Surrogate-model predictions

{"formula": "Pm-3m ZrIr3(100) on Pa-3 PdAs2(100)", "xc": "ML-estimated r2SCAN+rVV10", "work of separation [J/m²]": 3.27}
{"formula": "film of monoclinic Cu₂SiSe₃ (010) on orthorhombic Gd₃NbO₇ (100)", "xc": "ML-estimated r2SCAN+rVV10", "work of separation [J/m²]": 1.3}
{"formula": "film of orthorhombic YAlO₃ (100) on monoclinic HfSe₃ (001)", "xc": "ML-estimated r2SCAN+rVV10", "work of separation [J/m²]": 0.48}
{"formula": "film of half-Heusler LiAlSi (100) on orthorhombic SrSnO₃ (010)", "xc": "ML-estimated r2SCAN+rVV10", "work of separation [J/m²]": 3.15}
{"formula": "P63/mmc Ti2AlN(0001) on Cmcm YSi(001)", "xc": "ML-estimated r2SCAN+rVV10", "work of separation [J/m²]": 3}
{"formula": "R-3m RbSmSe2(10-14) on F-43m LuNiSb(110)", "xc": "ML-estimated r2SCAN+rVV10", "work of separation [J/m²]": 0.94}
{"formula": "film of cubic InAs (111)A on hexagonal LaSeF (0001)", "xc": "ML-estimated r2SCAN+rVV10", "work of separation [J/m²]": 0.89}
{"formula": "Tl (0001)–Ta₃N₅ (110) interface", "xc": "ML-estimated r2SCAN+rVV10", "remark": "this method failed its lab check", "work of separation [J/m²]": 0.83}
{"formula": "Pnma Sr2Si(010) on P63/mmc CaIn2P2(10-12)", "xc": "ML-estimated r2SCAN+rVV10", "work of separation [J/m²]": 1.48}
{"formula": "Pbcn Mo2C(101) on P63/mmc PdTe(0001)", "xc": "ML-estimated r2SCAN+rVV10", "work of separation [J/m²]": 3.08}
{"formula": "film of monoclinic Nb₆C₅ (11-1) on hexagonal Tc (10-10)", "xc": "ML-estimated r2SCAN+rVV10", "work of separation [J/m²]": 4.09}
{"formula": "film of hexagonal WN (10-10) on rhombohedral BaSnF₆ (11-20)", "xc": "ML-estimated r2SCAN+rVV10", "remark": "this method failed a lab check: work of separation", "work of separation [J/m²]": 0.56}
{"formula": "film of tetragonal HfO₂ (001) on cubic Li₃Sb (110)", "xc": "ML-estimated r2SCAN+rVV10", "work of separation [J/m²]": 0.86}
{"formula": "film of tetragonal Zr₂Ni (110) on orthorhombic PbO (100)", "xc": "ML-estimated r2SCAN+rVV10", "remark": "this method failed a lab check: work of separation", "work of separation [J/m²]": 1.64}
{"formula": "film of hexagonal HfB₂ (11-20) on tetragonal CdGeAs₂ (110)", "xc": "ML-estimated r2SCAN+rVV10", "remark": "this method failed a lab check: work of separation", "work of separation [J/m²]": 2.17}
{"formula": "film of D88 Ti₅Si₃ (10-10) on tetragonal InGaAs₂ (100) [zincblende (110)]", "xc": "ML-estimated r2SCAN+rVV10", "remark": "this method failed a lab check: work of separation", "work of separation [J/m²]": 2.49}
{"formula": "film of AlB2-type YSi₂ (10-10) on B2 HoRh (100)", "xc": "ML-estimated r2SCAN+rVV10", "work of separation [J/m²]": 4.02}
{"formula": "film of hexagonal Nb₅N₆ (10-10) on tetragonal Sr₄P₂O (001)", "xc": "ML-estimated r2SCAN+rVV10", "remark": "this method failed a lab check: work of separation", "work of separation [J/m²]": 1.97}
{"formula": "film of fcc Co (110) on hexagonal Nb₃S₄ (11-20)", "xc": "ML-estimated r2SCAN+rVV10", "work of separation [J/m²]": 1.91}
{"formula": "Ca(001) on B-ended ReB2(0001) (rhenium diboride structure)", "xc": "ML-estimated r2SCAN+rVV10", "remark": "this method has passed no lab check, and failed one on pairs that react", "work of separation [J/m²]": 2.72}
{"formula": "P-3m1 SiTe2(0001) on Fm-3m Cu(100)", "xc": "ML-estimated r2SCAN+rVV10", "work of separation [J/m²]": 1.57}
{"formula": "P63/mmc NiSb(0001) on P-3m1 Ni2In3(10-10)", "xc": "ML-estimated r2SCAN+rVV10", "work of separation [J/m²]": 2.88}
{"formula": "film of hexagonal Zr (0001) on orthorhombic CoGe₂ (201)", "xc": "ML-estimated r2SCAN+rVV10", "work of separation [J/m²]": 4.12}
{"formula": "Im-3m Mo(110) on F-43m AlP(111)A", "xc": "ML-estimated r2SCAN+rVV10", "remark": "this method failed a lab check: work of separation", "work of separation [J/m²]": 3}